ML estimates for real and hypothetical materials (not first-principles results):

Q: What does ML-r2SCAN give for CuMnPtS4 (Imma) (remark: without LO-TO splitting)?
A: The highest optical phonon frequency at Γ is 380 cm⁻¹.

Q: What does ML-r2SCAN give for K3NpO2F5 (I41/amd) (remark: without LO-TO splitting)?
A: The highest optical phonon frequency at Γ is 873 cm⁻¹.

Task: estimate the ML-r2SCAN result for cubic Zr3GeO8 (P-43m, #215) (remark: without LO-TO splitting).
Answer: highest optical phonon frequency at Γ 765 cm⁻¹

Q: What does ML-r2SCAN give for rhombohedral cadmium manganese uranium oxide (Cd2MnUO6) (R3, #146) (remark: without LO-TO splitting)?
A: The highest optical phonon frequency at Γ is 667 cm⁻¹.

Task: estimate the ML-r2SCAN result for triclinic KBa7CaScO18 (P1, #1) (remark: without LO-TO splitting).
Answer: highest optical phonon frequency at Γ 967 cm⁻¹

Task: estimate the ML-r2SCAN result for cubic zinc magnesium selenide (ZnMg3Se4) (P-43m, #215) (remark: without LO-TO splitting).
Answer: highest optical phonon frequency at Γ 300 cm⁻¹

Task: estimate the ML-r2SCAN+rVV10 result for monoclinic AsS2F (C2/c, #15) (remark: without LO-TO splitting).
Answer: highest optical phonon frequency at Γ 591 cm⁻¹

Q: What does ML-HSEsol give for monoclinic Al3GaAsP3 (P2_1, #4) (remark: without LO-TO splitting)?
A: The highest optical phonon frequency at Γ is 444 cm⁻¹.